Crystal, Space group, Functional, Birefringence value (Δn) at λ = 589 nm
NaSmS2, R-3m, ML-r2SCAN shifted to the HSE06 gap, 0.150